Throughout this document, values are a machine-learned model's estimates of what the named functional would produce, not calculations or measurements. Some random noise has been added.

What does ML-predicted r2SCAN+rVV10 give for the work of separation (relaxed separated slabs minus the joined interface, per unit area, with the impurity on its preferred side) of the CuPd(110)-on-PtCoO2(01-12) (delafossite structure) interface carrying O at a coverage of 3/4 ML (remark: this method has passed no lab check, and failed one on pairs that react)? 2.02 J/m².
The table lists the ML-predicted DFT-r2SCAN interfacial work of separation (both surfaces relaxed, impurity retained by the one that binds it more strongly) for a layer of Ni(001) on a substrate of TiN(001) (rock salt structure) with 7.5e14 atoms/cm² of O sandwiched between them (remark: not checked against measurements) as 1.9 J/m².
In this work, the relaxed work of separation for an interface holding F at 1.17 monolayer coverage between Sn(100) and GaN(10-10) (wurtzite structure) (remark: this method failed its lab check) at the ML-predicted r2SCAN+rVV10 level is 1.6 J/m².
ML-predicted DFT-r2SCAN | an interface holding 13.3 atoms/nm² of B between Cu(111) and MgB2(10-11) (aluminium diboride structure) (remark: not checked against measurements) | impurity-modified work of separation | about 2.37 J/m²
For the interface between Pt(001) and ZnO(10-10) (wurtzite structure) containing a sheet density of 8.4e14 Zr atoms per cm² (remark: this method failed a lab check: a work of adhesion's change between two substrates), the work of separation expected from ML-predicted r2SCAN+rVV10 is 2.4 J/m².
The relaxed work of separation that ML-predicted r2SCAN+rVV10 assigns to Zn(0001) on NbB(111) (CrB structure) with 8.5 C atoms per square nanometre trapped beneath the film (remark: this method has passed no lab check, and failed one on pairs that react) is 0.9 J/m².
The ML-predicted DFT-r2SCAN prediction for the relaxed work of adhesion of a layer of Au(111) on a substrate of Sr-terminated SrHfO3(101) (orthorhombic perovskite structure) with 1/3 ML of B sandwiched between them (remark: not checked against measurements) is about 1.7 J/m².
According to ML-predicted r2SCAN+rVV10, the relaxed work of adhesion for Li(110) on ZnO(10-10) (wurtzite structure) with 1/2 ML of Cr trapped beneath the film (remark: this method failed a lab check: a work of adhesion's change between two substrates) equals 2.1 J/m².
According to ML-predicted DFT-r2SCAN, the impurity-modified work of separation for the Cr(110)/NiGe(210) (MnP structure) stack with 12.0 atoms of N per square nanometre between the layers (remark: not checked against measurements) equals 1.18 J/m².
Question: For In(101) on Ni2Si(210) (Co2Si structure) with Zr at a dose of 9.7e14 cm^-2 where the two meet (remark: not checked against measurements), what is the film-substrate work of separation (including relaxation, with the impurity remaining on the surface where it is more stable) in ML-predicted DFT-r2SCAN? Answer: 2.7 J/m².
The ML-predicted DFT-r2SCAN prediction for the work of adhesion (energy per area to part the interface into relaxed surfaces, leaving the impurity where the energy is lower) of a layer of TiN(001) on a substrate of BaO-terminated BaTiO3(001) (cubic perovskite structure) with N at 0.11 monolayer coverage sandwiched between them (remark: not checked against measurements) is 0.8 J/m².
The work of separation obtained with ML-predicted r2SCAN+rVV10 for Os(0001) on NiGe(111) (MnP structure) with 13.1 atoms of Ti per square nanometre trapped beneath the film (remark: this method has passed no lab check, and failed one on pairs that react) is 4.3 J/m².
Result for Rh(111) on PdCoO2(01-12) (delafossite structure) with Cr at an areal density of 11.6 nm^-2 trapped beneath the film (remark: this method has passed no lab check, and failed one on pairs that react), ML-predicted r2SCAN+rVV10 level, relaxed separation work (lower of the values for leaving the impurity on the film or on the substrate): 3.8 J/m².
Going by ML-predicted DFT-r2SCAN, the relaxed separation work for the Rh(111)-on-PtCoO2(11-20) (delafossite structure) interface carrying 3/4 ML of H (remark: not checked against measurements) should be 1.40 J/m².
We report the ML-predicted r2SCAN+rVV10 work of separation for the CoAl(110)/TiC(001) (rock salt structure) stack with an amount of S equivalent to 1/2 ML between the layers (remark: this method has passed no lab check, and failed one on pairs that react) as 0.51 J/m².
